Estimated by a model fitted to DFT

| Crystal | Space group | Case | Method | Remark | Result |
|---|---|---|---|---|---|
| hcp titanium | - | Ca–vacancy pair moving on the Ti sublattice | ML-estimated r2SCAN | - | migration barrier 0.89 eV |
| cubic scandium oxide | Ia-3 | Al-Cd pair (AlSc–CdSc) | ML-HSE06 | shallow levels aren't counted | (0/-1) acceptor level above the valence band 1.13 eV |
| GeO2 | P42/mnm | Al migration by the interstitial mechanism, rutile, charge +1 | ML-r2SCAN | - | migration barrier 1.31 eV |
| gallium nitride (GaN) | - | Ag-H pair (Ag_Ga–H_i) | ML-HSE06 | - | complex binding energy for neutral pair from neutral constituents (> 0 is attractive) 3.79 eV |
| beta-gallium oxide | - | O-Te pair (OGa–TeO) | estimated HSE06 | shallow levels aren't counted | (+4/+3) transition level above the valence band 0.41 eV |
| h-boron nitride | - | Ta-vacancy pair (TaB–VN) | ML-HSE06 | - | complex binding energy for Fermi level at the conduction band minimum (> 0 is attractive) 3.93 eV |
| rutile tin dioxide | - | Ca-Sb pair (CaSn–SbSn) | surrogate HSE06 | shallow levels aren't counted | (0/-1) acceptor level above the valence band 0.88 eV |
| silicon (Si) | - | vacancy-Na pair (Vac_Si–Na_i) | ML-predicted HSE06 | - | complex binding energy for Vac_Si^0 + Na_i^+1 -> (Vac_Si–Na_i)^+1 (> 0 is attractive) 0.53 eV |
| ZrO2 | P42/nmc | Sb migration by the interstitial mechanism, tetragonal, charge -1 | surrogate r2SCAN | - | migration barrier 0.9 eV |
| 3C-silicon carbide | - | interstitial Ca (Ca_i) diffusion, +2 charge state | ML-r2SCAN | - | migration barrier 2.18 eV |
| bixbyite indium oxide | Ia-3 | Al-Cl pair (AlIn–ClO) | ML-predicted HSE06 | - | complex binding energy for Al_In^0 + Cl_O^+1 -> (Al_In–Cl_O)^+1 (> 0 is attractive) 0.38 eV |
| A-lanthanum oxide | - | C-vacancy pair (CLa–VLa) | ML-estimated HSE06 | - | complex binding energy for C_La^-3 + Vac_La^-3 -> (C_La–Vac_La)^-6 (> 0 is attractive) -0.6 eV |
| TiO2 | I41/amd | Be migration by the vacancy mechanism, anatase, on Ti's site, paired with a vacancy of Ti, charge -6 | ML-predicted r2SCAN | - | migration barrier 1.94 eV |
| HfZrO4 | Pc | Ca on Hf's site next to Ga on Hf's site, an ordered alloy | surrogate HSE06 | shallow levels aren't counted | (-1/-3) transition level above the valence band 1.62 eV |
| β-silicon nitride | - | interstitial Cd (Cd_i) diffusion, neutral | surrogate r2SCAN | - | migration barrier 0.09 eV |
| wurtzite ZnO | P63mc | Ta on Zn's site next to a vacancy of Zn | ML-HSE06 | shallow levels aren't counted | (+2/+1) double donor level above the valence band 0.07 eV |
| IGZO (InGaZnO4) | P2/m | P-Ta pair (PIn–TaIn), chemically ordered alloy | ML-predicted HSE06 | - | complex binding energy for Fermi level in the middle of the gap (> 0 is attractive) -0.57 eV |
| hafnon (hafnium silicate) | - | N-Ti pair (NO–TiHf) | ML-HSE06 | - | complex binding energy for N_O^-1 + Ti_Hf^-2 -> (N_O–Ti_Hf)^-3 (> 0 is attractive) -0.89 eV |
| magnesium oxide (MgO) | - | Mn–vacancy pair moving on the Mg sublattice, neutral | ML-predicted r2SCAN | - | migration barrier 2.81 eV |
| wurtzite beryllium oxide | - | interstitial Mo (Mo_i) diffusion, +2 charge state | ML-estimated HSE06 | - | migration barrier 2.07 eV |
| zinc-blende SiGe | - | vacancy-Li pair (Vac_Si–Li_i), chemically ordered alloy | ML-HSE06 | - | complex binding energy for Fermi level at the valence band maximum (> 0 is attractive) 0.32 eV |
| polar orthorhombic hafnium oxide | Pca2_1 | Lu-vacancy pair (LuHf–VO) | estimated HSE06 | - | complex binding energy for Lu_Hf^-1 + Vac_O^-2 -> (Lu_Hf–Vac_O)^-3 (> 0 is attractive) -0.13 eV |
| gallium arsenide (GaAs) | - | As-In pair (AsGa–InGa) | surrogate HSE06 | shallow levels aren't counted | (+1/0) donor level above the valence band 0.81 eV |
| cubic BAs | F-43m | K on B's site next to interstitial H | ML-predicted HSE06 | - | complex binding energy for neutral pair from neutral constituents (> 0 is attractive) 1.49 eV |